Estimated by a model fitted to DFT

ML-r²SCAN+rVV10 run on cubic LaPd3(100)/hexagonal YSF(10-10) junction (remark: this method failed a lab check: work of separation) finished: work of separation = 0.9 J/m2
ML-r²SCAN+rVV10 run on I4/mmm WSi2(110) on Pm-3m SrHg(100) finished: work of separation = 2.1 J/m2
ML-r²SCAN+rVV10 run on cubic YAg(110)/trigonal SiO2(10-10) junction (remark: this method failed a lab check: work of separation) finished: work of separation = 3.4 J/m2
ML-r²SCAN+rVV10 run on P4/mcc TaTe4(110) on Fm-3m Rh(110) finished: work of separation = 2.5 J/m2
ML-r²SCAN+rVV10 run on orthorhombic TcP3(100)/tetragonal PbBrF(001) junction finished: work of separation = 0.3 J/m2
ML-r²SCAN+rVV10 run on Pm-3m LaB6(111) on Pm-3m TmTl(111) finished: work of separation = 1.8 J/m2
ML-r²SCAN+rVV10 run on Ir(111) in contact with anti-CdI2-type Ta2C(01−12) (remark: this method has passed no lab check, and failed one on pairs that react) finished: work of separation = 4.8 J/m2
ML-r²SCAN+rVV10 run on W(100) (Pm-3n)/tetragonal NbAs(001) junction finished: work of separation = 6.2 J/m2
ML-r²SCAN+rVV10 run on cubic CoSi2(110)/cubic CaTe(100) junction (remark: this method failed a lab check: work of separation) finished: work of separation = 0.8 J/m2
ML-r²SCAN+rVV10 run on cubic Co2MnSi(111)/tetragonal Sr4P2O(001) junction (remark: this method failed a lab check: work of separation) finished: work of separation = 1.6 J/m2
ML-r²SCAN+rVV10 run on Fm-3m Co2MnGa(100) on Pnma TiB(210) finished: work of separation = 4.7 J/m2
ML-r²SCAN+rVV10 run on orthorhombic ZrSi2(001)/hexagonal PrBr3(10-11) junction (remark: this method failed a lab check: work of separation) finished: work of separation = 0.5 J/m2
ML-r²SCAN+rVV10 run on TiN(001) in contact with valentinite-type Sb2O3(100) (remark: this method failed a lab check: a work of adhesion's change between two substrates) finished: work of separation = 0.4 J/m2
ML-r²SCAN+rVV10 run on W(110) (Im-3m)/cubic LaSb(100) junction finished: work of separation = 2.3 J/m2
ML-r²SCAN+rVV10 run on orthorhombic Pd3S(001)/tetragonal Pd4Se(001) junction finished: work of separation = 2.9 J/m2
ML-r²SCAN+rVV10 run on Sr(111) in contact with Pb-ended tetragonal perovskite-type PbTiO3(100) (remark: this method failed a lab check: a work of adhesion's change between two substrates) finished: work of separation = 1 J/m2
ML-r²SCAN+rVV10 run on tetragonal Co2B(101)/TiSi2(001) (Fddd) junction finished: work of separation = 4.1 J/m2
ML-r²SCAN+rVV10 run on hexagonal Zr(0001)/orthorhombic Ga(111) junction finished: work of separation = 3.1 J/m2
ML-r²SCAN+rVV10 run on Pm-3m YPt3(110) on P-4m2 HgCdTe2(100) [zincblende (110)] (remark: this method failed a lab check: work of separation) finished: work of separation = 2 J/m2
ML-r²SCAN+rVV10 run on monoclinic MoO2(10-1)/rhombohedral ZnGeO3(0001) junction (remark: this method failed a lab check: work of separation) finished: work of separation = 0.6 J/m2
ML-r²SCAN+rVV10 run on cubic YbIn(110)/cubic TiC(100) junction finished: work of separation = 2.2 J/m2
ML-r²SCAN+rVV10 run on Y(0001) in contact with Sr-ended orthorhombic perovskite-type SrHfO3(010) (remark: this method failed a lab check: a work of adhesion's change between two substrates) finished: work of separation = 1.5 J/m2
ML-r²SCAN+rVV10 run on tetragonal In(101)/orthorhombic LaRhO3(110) junction (remark: this method failed a lab check: work of separation) finished: work of separation = 2.2 J/m2
ML-r²SCAN+rVV10 run on cubic InP(111)A/rhombohedral TlBiS2(0001) junction finished: work of separation = 0.4 J/m2